Approximate values: calculated results with some random noise added.

The approximate HSE06 with spin–orbit coupling data give the change in n-type Schottky barrier height for sample 4 of the junction between Si0.5Ge0.5 and amorphous Ti0.50(Si,Ge)0.50 with B in place of Ge (atomic layer 1, site 3, first coordination shell: 4 Ti, 2 Ge, 1 Si) as about 0.1 eV.
For the B_Ge defect at film site 4 of Ge/a-Ti0.50Ge0.50 interface sample 1 (coordination environment: 6 Ti, 2 Ge), the change in n-type Schottky barrier height expected from approximate r²SCAN (VASP, relaxed) is about 0.1 eV.
Our approximate HSE06 (VASP, unrelaxed, k points: 2) estimate of the change in n-type Schottky barrier height for the P_Si defect coordinated to 6 Ti and 2 Si at site 3 in plane 1 of Si/a-Ti0.50Si0.50 junction sample 11 is about 0.0 eV.
For the C_Si impurity at film site 11 in wide sample 5 of the Si/a-Ti0.50Si0.50 interface (local coordination 4 Ti + 3 Si), we find the approximate r²SCAN (VASP, relaxed) change in n-type Schottky barrier height to be 0.1 eV.
For a system consisting of the S_Si defect coordinated to 6 Ti and 2 Si at site 3 in plane 1 of Si/a-Ti0.50Si0.50 junction sample 11, the approximate HSE06 with spin–orbit coupling change in n-type Schottky barrier height is about 0.18 eV.
Going by approximate HSE06 with spin–orbit coupling, the change in n-type Schottky barrier height for Al for Si in plane 4 (site 3, with 4 Si as neighbours) at a contact of amorphous Ti0.50Si0.50 on Si, wide sample 3 should be about 0.3 eV.
For the In impurity occupying Si site 1 in layer 1 of an amorphous Ti0.50Si0.50 contact to Si (1 Ti and 4 Si neighbors, wide sample 9), the change in n-type Schottky barrier height at the approximate r²SCAN (VASP, unrelaxed, spin orbit: False) level of theory is 0.15 eV.
With the approximate r²SCAN (Ansatz, unrelaxed, cells: 4) functional, the change in n-type Schottky barrier height for P_Si at the a-Ti0.33Si0.67/Si contact (plane 1, site 1, 4 Si neighbours, sample 3) works out to about -0.45 eV.
In approximate HSE06 with spin–orbit coupling, the change in n-type Schottky barrier height associated with a-Ti0.50(Si,Ge)0.50/Si0.5Ge0.5 (contact sample 1, dopant: Ga on Ge, plane 4, site 3, NN: 2 Ge, 2 Si) is 0.64 eV.
Our approximate r²SCAN (VASP, relaxed, k points: 4) estimate of the change in n-type Schottky barrier height for P_Si at the a-Ti0.33Si0.67/Si contact (plane 4, site 1, 4 Si neighbours, sample 3) is about -0.8 eV.
Result for Se for Si in the film (site 1, with 2 Ti and 2 Si as neighbours) at a contact of amorphous Ti0.50Si0.50 on Si, wide sample 9, approximate r²SCAN (VASP, relaxed, k points: 3) level, change in n-type Schottky barrier height: -0.24 eV.
According to approximate HSE06 with spin–orbit coupling, the change in n-type Schottky barrier height for Se for Si in the film (site 9, with 5 Ti and 1 Si as neighbours) at a contact of amorphous Ti0.50Si0.50 on Si, sample 10 equals about 0.0 eV.
Estimated change in n-type Schottky barrier height for an atom of antimony inserted among 3 Ti, 4 Ge and 4 Si neighbours in a void of the amorphous Ti0.50(Si,Ge)0.50 contact film on Si0.5Ge0.5 (sample no. 21, site no. 1) (approximate r²SCAN (VASP, relaxed)): about -0.03 eV.
As for Ga for Si in plane 3 (site 1, with 4 Si as neighbours) at a contact of amorphous Ti0.50Si0.50 on Si, sample 2, the change in n-type Schottky barrier height with approximate r²SCAN (Ansatz, on VASP's structure, k points: 4) comes out at about 0.26 eV.
For B_Si at the a-Ti0.50Si0.50/Si contact (plane 3, site 4, 4 Si neighbours, sample 14), we find the approximate r²SCAN (VASP, unrelaxed, k points: 4) change in n-type Schottky barrier height to be 0.25 eV.
Approximate r²SCAN (VASP, relaxed) | In_Si at the a-Ti0.50Si0.50/Si contact (plane 5, site 1, 4 Si neighbours, sample 2) | change in n-type Schottky barrier height | about 0.7 eV
The approximate HSE06 with spin–orbit coupling number for the change in n-type Schottky barrier height of the P_Si defect coordinated to 3 Co and 2 Si at site 1 in plane 1 of Si/a-Co0.50Si0.50 junction sample 1 is about -0.07 eV.
